MnV3O8 (space group C2), (001) surface; ML-r2SCAN+U; ionisation energy: 6.25 eV
CdAl2S4(100) surface (space group Pnma); ML-r2SCAN+rVV10; ionisation energy: 6.68 eV